Approximate values from a learned model.

ML-r²SCAN run on CaPtAl₂Ni (Pc, monoclinic) finished: elastic constant C66 = 37 GPa